Machine-learning estimates, not calculations

Task: estimate the surrogate r2SCAN+rVV10 result for trigonal PtSe2(0001) on top of rhombohedral MgPSe3(0001) (remark: this method failed a lab check: work of separation).
Answer: work of separation 0.31 J/m²

Q: What does surrogate r2SCAN+rVV10 give for Pm-3n V3Si(100) on I41md NbAs(001)?
A: The work of separation is 5 J/m².

Task: estimate the surrogate r2SCAN+rVV10 result for α-V3S(110) on top of rock-salt ThGe(100).
Answer: work of separation 2.36 J/m²

Task: estimate the surrogate r2SCAN+rVV10 result for CsCl-type ErMg(111) on top of cubic Laves phase LuIr2(111).
Answer: work of separation 4.57 J/m²

Task: estimate the surrogate r2SCAN+rVV10 result for face-centered cubic Al(111) on top of orthorhombic IrGe(001).
Answer: work of separation 2.66 J/m²

Q: What does surrogate r2SCAN+rVV10 give for β-Co(111) on top of rhombohedral RbLaO2(10-14) (remark: this method failed a lab check: work of separation)?
A: The work of separation is 0.79 J/m².

Q: What does surrogate r2SCAN+rVV10 give for Pt3Sn(111) on WSi-ended W5Si3(110) (W5Si3 structure) (remark: this method has passed no lab check, and failed one on pairs that react)?
A: The work of separation is 3.97 J/m².

Task: estimate the surrogate r2SCAN+rVV10 result for tetragonal WB(001) on top of cubic FeCo(110).
Answer: work of separation 4.85 J/m²

Q: What does surrogate r2SCAN+rVV10 give for P6/mmm YSi2(11-20) on P63/mmc Tc(0001)?
A: The work of separation is 3.63 J/m².

Task: estimate the surrogate r2SCAN+rVV10 result for hexagonal V2AlC(0001) on top of tetragonal Nb5Si3(101).
Answer: work of separation 4.94 J/m²

Task: estimate the surrogate r2SCAN+rVV10 result for Fd-3m YPt2(110) on F-43m NdPdBi(110) (remark: this method failed a lab check: work of separation).
Answer: work of separation 2.35 J/m²

Task: estimate the surrogate r2SCAN+rVV10 result for tetragonal Ta2Si(101) on top of B1 HoN(100) (remark: this method failed a lab check: work of separation).
Answer: work of separation 2.6 J/m²